We used a machine-learned model to estimate what the named method would give for every value below; these are not calculations or measurements. Some random noise has been added.

Turning to a vacant F site next to one vanadium atom in place of a host Ca atom in CaF2 (Fm-3m), the ML-HSE06 neutral complex binding energy amounts to 0.0 eV.
Turning to a layer of TiAl(101) on a substrate of AlF3(01-12) (rhombohedral trifluoride structure) with Cl at 0.65 monolayer coverage sandwiched between them (remark: this method failed a lab check: a work of adhesion's change between two substrates), the ML-r2SCAN+rVV10 relaxed work of separation amounts to 0.53 J/m2.
Here the pair binding energy (energy of the isolated neutral defects minus that of the neutral pair) for a single Ni interstitial paired with the Ti_Ga substitutional defect at nearest-neighbour distance in zinc-blende GaP is given by ML-HSE06 as about 0.87 eV.
As for a defect pair in hexagonal La2O3 with Ti at an interstitial site next to the Zr interstitial, the pair binding energy (neutral charge states, negative if unbound) with ML-HSE06 comes out at 0.31 eV.
The ML-r2SCAN+rVV10 functional places the separation energy per unit area (after relaxation, impurity kept on the side that minimizes the energy) for the Pb(001)/MnP-type NiSi(111) junction incorporating B at a dose of 1.4e15 cm^-2 (remark: this method has passed no lab check, and failed one on pairs that react) at 0.9 J/m2.
Using ML-r2SCAN, we find that the solute segregation energy (energy with the dopant at its preferred interface site less that with it in the semiconductor) for an interstitial Zr atom in the interfacial region of amorphous HfSiO4/Si(001) (remark: an idealized interface; a learned potential made the glass) is about 0.6 eV.
For TiN(001) on α-MoB-type MoB(112) with 9.1 atoms of C per square nanometre where the two meet (remark: not checked against measurements), we find the ML-r2SCAN interfacial work of separation to be 0.53 J/m².
Density functional theory with ML-HSE06 puts the defect-pair binding energy (all species neutral, positive for attraction) for Na substituting for Zn immediately neighbouring the Re_Zn substitutional defect in ZnO (P63mc) at about 3.9 eV.
The ML-r2SCAN number for the interfacial work of separation of Ir(111) in contact with rhombohedral MoB2-type MoB2(01-12) across an interface containing 10.4 Cl atoms per square nanometre (remark: not checked against measurements) is 0.4 J/m2.
Modelling an extra W atom between lattice sites at the interface of Si(110) with an overlayer of CaGe (remark: an idealized interface) with ML-r2SCAN, one finds that the interface segregation energy (referenced to the dopant inside the semiconductor, negative if the best interface site attracts it) is -1.6 eV.
Density functional theory with ML-HSE06 puts the complex binding energy (sum of the two neutral formation energies minus that of the neutral pair) for an interstitial F atom with substitutional Te on the O site as its nearest neighbour in ZnO at -0.4 eV.
